Estimates for ideal, clean interfaces

At the ML-estimated r2SCAN+rVV10 level, the Y2GeO5(20-1)/ZnF2(100) interface shows an ideal work of separation (W_sep) of 1.29 J m⁻².
At the ML-estimated r2SCAN+rVV10 level, the Ti3AlC(111)/hexagonal Si3N4(10-10) interface (remark: this method failed a lab check: work of separation) shows an ideal work of separation (W_sep) of 3.51 J m⁻².
At the ML-estimated r2SCAN+rVV10 level, P-62m Pd2Si(10-10) on P63mc AlN(11-20) (remark: this method failed a lab check: work of separation) shows an ideal work of separation (W_sep) of 1.97 J m⁻².
At the ML-estimated r2SCAN+rVV10 level, the Nd(0001)/monoclinic ZrO2(110) interface (remark: this method failed a lab check: work of separation) shows an ideal work of separation (W_sep) of 1.65 J m⁻².
According to ML-estimated r2SCAN+rVV10, P3m1 CuScS2(11-20) on P21/m HfSe3(001) has an ideal work of separation (W_sep) of 0.35 J m⁻².
At the ML-estimated r2SCAN+rVV10 level, the Ti5Al2C3(0001)/Sc2C(0001) interface shows an ideal work of separation (W_sep) of 3.1 J m⁻².
According to ML-estimated r2SCAN+rVV10, a Pd(111)/TiB(210) (FeB structure) stack (remark: this method has passed no lab check, and failed one on pairs that react) has a separation work of 4.84 J m⁻².
According to ML-estimated r2SCAN+rVV10, the BaAg2(112)/Re(10-10) interface has an ideal work of separation (W_sep) of 2.42 J m⁻².
At the ML-estimated r2SCAN+rVV10 level, the AuSn(10-11)/TaN(10-10) (P-6m2) interface shows an ideal work of separation (W_sep) of 0.97 J m⁻².
According to ML-estimated r2SCAN+rVV10, P-3m1 La2O2S(0001) on Fm-3m BaTe(100) has an ideal work of separation (W_sep) of 0.6 J m⁻².
According to ML-estimated r2SCAN+rVV10, the CaZrO3(100)/trigonal Si3N4(10-10) interface has an ideal work of separation (W_sep) of 3.66 J m⁻².
At the ML-estimated r2SCAN+rVV10 level, the HoTl(110)/YIr2(110) interface shows an ideal work of separation (W_sep) of 3.58 J m⁻².
At the ML-estimated r2SCAN+rVV10 level, the Nd2O3(0001)/Sr4As2O(001) interface shows an ideal work of separation (W_sep) of 0.69 J m⁻².
At the ML-estimated r2SCAN+rVV10 level, the Ag(110)/Bi2Ir2O7(110) interface shows an ideal work of separation (W_sep) of 1.53 J m⁻².
At the ML-estimated r2SCAN+rVV10 level, the Cu2SnTe3(121)/W5Si3(101) interface shows an ideal work of separation (W_sep) of 2.43 J m⁻².
At the ML-estimated r2SCAN+rVV10 level, the Mg3P2(110)/Pb3O4(100) interface shows an ideal work of separation (W_sep) of 1.59 J m⁻².